Estimates, from a fitted model

For each compound: ML-estimated E_g [eV]; ML-estimated Debye θ [K]
BrPdS, 1.36 170
SrMg2As2, 1.69 350
Mn4PbSe3, 1.48 190
cubic Cs2TlB0.3Sb0.7Cl6 (Fm-3m), 2.81 130
orthorhombic Br2Te (Pnma), 1.99 130
NaGaSi0.9Ge2.1Se8, 2.46 200
P1.88N0.12CSe, 1.86 200
Na2ZrF2(SeO3)2, 4.73 320
SrLiP, 2.10 380
Cs3Sb0.72Bi1.28Cl9, 2.85 150
Tl2Ge2Hg3S8, 2.37 160
SnS0.75Te0.25, 0.80 200
PrAl3B4O12, 6.93 690
Zr0.97Hf0.03Se2, 1.12 220
Cs5V21Se23, 0.56 210
monoclinic SnLi10Cl4Se5 (C2/c), 2.99 280
Cu0.8Hg0.2Br, 2.32 140
P0.99Sb0.01, 0.37 300
In0.29Ga0.71AgTe2, 1.18 170
CuYb(PS3)2, 1.75 230
trigonal KNaZnSe2 (P-3m1), 2.80 220
Cu0.297Ag0.4416Au0.2944In1.011Te1.956, 0.79 170
Zn2SO3F2, 5.79 360
Li2Sn3Se8Mn, 1.14 200
GaBi0.05P0.95, 1.99 410
Zn0.55Mn0.45Ga2Se4, 2.43 240
Er1.7Gd0.3Zr2O7, 4.85 510
Ge2Te2.9Se0.1, 0.95 150
tetragonal ZnP2O4 (P42/mbc), 5.23 340
Na2ZnSnS4, 2.59 230
Ba3SrAlGeAs5, 0.93 230
EuZnSeO, 1.99 250